Estimates, from a fitted model

For each compound: ML-estimated heat of formation [eV/atom]; ML-estimated average volume per atom [Å³ per atom]
V7Ni10 | -0.15 11.8
EuMg13 | -0.05 25
Si28.8Fe7.2H30O6 (No. 14) | -0.29 13.1
Ca3Ti3Zn2Si2N10 | -1.31 12.1
Cu2AgO2 | -0.54 13.0
Cd3Sn5P14Au6 | -0.11 21
SiNb2 | -0.61 16.3
Li0.39In1.61 | -0.15 24